| compound | space group | system | method | remark | result |
|---|---|---|---|---|---|
| LaAsO4 | C2/c | at 300 K | ML-r2SCAN | - | thermal diffusivity due to phonons 1.82 mm²/s |
| Ca2SnSiP4 | I-4 | at 300 K | ML-r2SCAN | - | lattice thermal conductivity 1.82 W m-1 K-1 |
| S$_{3}$Sc$_{2}$ | Pnma | - | ML-r2SCAN | - | first moment of the normalized phonon density of states 230 cm⁻¹ |
| Cu$_{4}$Fe$_{12}$Nb$_{3}$Si$_{2}$Tb$_{15}$ | R$\bar{3}$m | - | ML-r2SCAN | - | Im ε$_{inter}$ at ħω = 0.5 eV 71 |
| Ag$_{2}$SeO$_{4}$(011) covered by hexagonal C(0001) | - | - | ML-r2SCAN+rVV10 | - | shortest nearest-neighbor distance across the interface 2.86 Å |
| Ca$_{5}$Te$_{6}$Zn | C2/m | Al substitutional on Zn | ML-r2SCAN+rVV10 with HSE06 band edges | further charges may be stable | (+1/0) level's depth below the conduction band minimum 0.75 eV |
| Y2Rh5PtGe2 | P4/mbm | - | ML-r2SCAN | - | Im ε$_{inter}$ at ħω = 1.5 eV 28.6 |
| SrO(100) covered by SrMoO$_{4}$(001) | - | - | ML-r2SCAN+rVV10 | - | interfacial dipole 1.27 eV |
| IrLaO$_{6}$Rb | P312 | at 300 K | ML-r2SCAN+U | - | volumetric specific heat at constant volume 1.95 MJ/(m³ K) |
| Bi$_{7}$O$_{72}$SbV$_{24}$ | C2 | - | ML-r2SCAN | - | vibrational free energy at 1000 K -231 meV atom⁻¹ |
| BaCaHf$_{2}$La$_{6}$N$_{5}$P$_{5}$ | C2/m | - | ML-r2SCAN | - | ρ$_{calc}$ 5.96 g/cm3 |
| AgGe$_{2}$Mg$_{6}$ | C2/m | - | ML-r2SCAN | - | Im ε$_{inter}$ at ħω = 1.5 eV 31.5 |